ML-r2SCAN predicts that Tc-doped Ru at 650 K has a ΔG_seg (bulk → GB) of -0.09 eV.
ML-r2SCAN predicts that the (210) surface of Yb2Al intermetallic in Pnma has an E_surf of 0.93 J/m².
ML-r2SCAN gives HfAl2Zn3GaSn in P3m1 a plasma frequency ωp of 5.30 eV.
ML-r²SCAN+D4 gives the cobalt gallium antimonide Co9Ga8Sb2 in P4/mmm an estimated electronic band gap of 0.00 eV.
ML-r2SCAN predicts that the (201) surface of magnesium platinum indium boride Mg3Pt3In2B in C2/m has a WF of 3.96 eV.
ML-r2SCAN predicts that the (131) surface of TmP5O14 in C2/c (remark: 4f levels left out) has an E_vac − E_VBM of 8.01 eV.
ML-r²SCAN with HSE06 band edges predicts that the ZrIr2/β-Ga2O3 (100) metal-semiconductor junction (remark: this method failed a lab check) has an n-SBH of 0.28 eV.
ML-r²SCAN+U+rVV10 predicts that Na2CaMn2In3O10 in P-1 has an estimated electronic band gap of 0.93 eV.
ML-r²SCAN+rVV10 predicts that Sb2Se5 in C2/m has an electron band mass of 0.31 m_0.
ML-r2SCAN predicts that the Vac_O[0] defect in zinc zirconium oxide Zn6ZrO8 in Fm-3m (O-rich conditions) has a defect formation enthalpy ΔHf of 4.47 eV.
ML-r²SCAN+rVV10 gives amorphous Si36Y34Al30 oxide (remark: a learned potential made the glass) a formation energy of -3.36 eV/atom.
ML-r²SCAN+rVV10 gives amorphous SiO2–Y2O3 (71 mol% SiO2, 29 mol% Y2O3) (remark: a learned potential made the glass) an E-modulus of 90 GPa.
ML-r2SCAN predicts that the (11-28) surface of barium lanthanum nitride Ba3LaN3 in P63/mmc has an E_surf of 0.44 J/m².
ML-r2SCAN gives the ErPt2/GaSb (001) metal-semiconductor junction an interfacial energy of 0.41 J/m².
ML-r²SCAN+U and HSE06 predicts that the sodium cobalt oxide Na4CoO4 in P-1 has a static relative permittivity of 7.2.
ML-r2SCAN gives the hafnium gallium nitride Hf4GaN2 in Cmcm a formation energy per atom of -1.30 eV/atom.